Source of all values: a machine-learned model estimating the named method's output, not calculations or measurements. Some random noise has been added.

The ML-hybrid DFT (HSE06) functional places the binding energy (positive if they attract) (between neutral defects) for the complex formed by a substitutional Ag impurity and a substitutional Y impurity in Si-I at 2.1 eV.
According to ML-hybrid DFT (HSE06), the E_bind (positive if bound) for neutral defects for the chlorine–silver complex (Cl_Ge–Ag_i) in diamond-cubic germanium (Fd-3m, cubic) equals about 1.9 eV.
With exchange and correlation described by ML-hybrid DFT (HSE06), the interstitial trapping energy for H at an interstitial site held at a vacant site bordered by two Be in substitutional positions in diamond cubic Si (remark: all defects neutral) is 2.7 eV.
Using ML-hybrid DFT (HSE06), we find that the binding energy (positive if they attract) (between neutral defects) for Cu on Si's site next to Mn on Si's site in diamond cubic Si (Fd-3m) is about 0.56 eV.
System: one Pt atom in an interstitial position trapped by the AlV complex in diamond cubic silicon (Fd$\bar{3}$m, No. 227); functional: ML-hybrid DFT (HSE06); attachment energy (one extra neutral interstitial joining a neutral cluster, positive if bound): about 4.2 eV.
We consider a vacancy decorated with two In on adjacent substitutional sites in diamond cubic Si (Fd-3m) after capturing the Mo_i defect, for which the ML-hybrid DFT (HSE06) interstitial trapping energy (energy before capture minus energy after, neutral charge states throughout) is about 1.8 eV.
Checked the ML-hybrid DFT (HSE06) pair binding energy (> 0 is attractive) for neutral defects for interstitial Cl next to interstitial Co in diamond cubic Si (Fd-3m) and got 0.05 eV.
For Zr on Si's site next to interstitial Cr in diamond cubic Si (Fd-3m), the pair binding energy (> 0 is attractive) for neutral pair from neutral constituents expected from ML-hybrid DFT (HSE06) is 1.3 eV.
With ML-hybrid DFT (HSE06), the E_bind for neutral defects (isolated defects minus complex) for substitutional tantalum complexed with vanadium at an interstitial site in diamond-cubic germanium is 2.0 eV.
The ML-hybrid DFT (HSE06) result for the complex binding energy (isolated defects minus complex) for neutral defects of the Pt_Ge–Hf_i pair in zinc-blende SiGe (an ordered alloy) is 1.8 eV.
Next is the (La_Ge + N_i) complex in zinc-blende Si0.5Ge0.5 (an ordered alloy), where ML-hybrid DFT (HSE06) puts the pairing energy (positive means attraction) for neutral defects at 2.82 eV.
With the ML-hybrid DFT (HSE06) functional, the interstitial binding energy (relative to the existing neutral cluster and a distant neutral interstitial, positive if bound) for the vacancy-centred Al3V cluster in diamond-cubic Ge (Fd-3m) with interstitial F attached works out to about 3.0 eV.
Next is the Pd-Co pair ($\mathrm{Pd_{Si}}$–$\mathrm{Co_{Si}}$) in silicon-I, where ML-hybrid DFT (HSE06) puts the complex binding energy (neutral defects, positive = bound) at about -0.1 eV.
Result for a pair made of a lithium interstitial defect and a scandium substitutional on silicon in zinc-blende SiGe (F-43m, ordered alloy structure), ML-hybrid DFT (HSE06) level, association energy (neutral pair from neutral constituents, positive means attraction): about 1.5 eV.
With the ML-hybrid DFT (HSE06) functional, the binding energy (positive if they attract) (between neutral defects) for Na on Ge's site next to interstitial Ag in diamond-cubic Ge (Fd-3m) works out to 3.2 eV.
